Machine-learning estimates, not calculations

At the ML-r2SCAN+rVV10 level, Fm-3m Au(111) on P4/mbm Mo3B2(110) shows a work of separation (WoS) of 3.66 J m⁻². At the ML-r2SCAN+rVV10 level, P21/m Ta2Se3(10-1) on P6/mmm YB2(10-11) shows a work of separation (WoS) of 1.24 J m⁻².